P4/nmm CuMnAs(100) on P63/mmc InSe(0001); ML-r2SCAN+rVV10 with HSE06 band edges (remark: this method failed a lab check); electron injection barrier: -0.1 eV
cubic VH2 (110)/scheelite-type CaWO4 (001) contact; ML-r2SCAN+rVV10 with HSE06 band edges (remark: this method failed a lab check); electron injection barrier: 0.9 eV
P63/mmc PtSb(10-11) on P21 HfZrO4(102) [ferroelectric hafnia (210)]; ML-r2SCAN+rVV10 with HSE06 band edges (remark: this method failed a lab check); electron injection barrier: 2.5 eV
hexagonal Ti2AlC (0001)/cubic MgS (100) contact; ML-r2SCAN+rVV10 with HSE06 band edges (remark: this method failed a lab check); electron injection barrier: 0.1 eV
Pm-3m VRh3(100) on Fm-3m KF(100); ML-r2SCAN+rVV10 with HSE06 band edges (remark: this method failed a lab check); electron injection barrier: 1.5 eV
hexagonal Sm (0001)/layered hexagonal MgMoN2 (0001) contact; ML-r2SCAN+rVV10 with HSE06 band edges (remark: this method failed a lab check; 4f levels left out); electron injection barrier: 1.3 eV
C2/m NbAs2(20-1) on P-3m1 AgScSe2(10-10); ML-r2SCAN+rVV10 with HSE06 band edges (remark: this method failed a lab check); electron injection barrier: 0.7 eV
Pm-3m ZrRu(110) on F-43m InP(110); ML-r2SCAN+rVV10 with HSE06 band edges (remark: this method failed a lab check); electron injection barrier: 0.1 eV
P-6m2 ZrTe(10-11) on Pa-3 MgSe2(100); ML-r2SCAN+rVV10 with HSE06 band edges (remark: this method failed a lab check); electron injection barrier: 1.2 eV
face-centered cubic Pt (111)/SrMg2P2 (0001) (P-3m1) contact; ML-r2SCAN+rVV10 with HSE06 band edges (remark: this method failed a lab check); electron injection barrier: 0.7 eV
3C-Ag (110)/rhombohedral MgAl2Se4 (0001) contact; ML-r2SCAN+rVV10 with HSE06 band edges (remark: this method failed a lab check); electron injection barrier: 0.2 eV
P21212 Pd7Se4(100) on P21/c HfO2(10-1); ML-r2SCAN+rVV10 with HSE06 band edges (remark: this method failed a lab check); electron injection barrier: 2.8 eV